* R-3m Sb2Te3(0001) on P-3m1 CaMg2As2(0001): ML-r2SCAN+rVV10 (remark: this method failed a lab check) ideal work of separation (W_sep) 0.43 J/m²
* film of SrPd2(110) on Cu3Al(021): ML-r2SCAN+rVV10 (remark: this method failed a lab check) ideal work of separation (W_sep) 2.78 J/m²
* P-4m2 AlInAs2(100) [zincblende (110)] on I4/mmm Bi2O2Se(103): ML-r2SCAN+rVV10 (remark: this method failed a lab check) ideal work of separation (W_sep) 1.15 J/m²
* film of Cu3Al(001) on Ge(100): ML-r2SCAN+rVV10 (remark: this method failed a lab check) ideal work of separation (W_sep) 1.97 J/m²